Estimates for ideal, clean interfaces

When Mo2B(001) covered by Co2MnAl(100) is calculated with estimated r²SCAN+rVV10, the work of separation is 5.55 J/m². When ZrS(001) covered by V3Sb(111) is calculated with estimated r²SCAN+rVV10, the work of separation is 2.26 J/m².